# Learned estimates of DFT results for real and hypothetical materials

ML-r2SCAN gives amorphous Zn45Ga29Sn26 oxide (remark: a learned potential made the glass) a static dielectric constant of 13.5.

ML-r2SCAN gives amorphous Zr88Co12 oxynitride with 50% N (remark: a learned potential made the glass) a static dielectric constant of 28.6.

ML-r2SCAN predicts that amorphous B53Ge33Si14 oxide (remark: a learned potential made the glass) has a static dielectric constant of 4.23.

ML-r2SCAN gives amorphous Ta0.65Si0.35Ox (remark: a learned potential made the glass) a static dielectric constant of 11.3.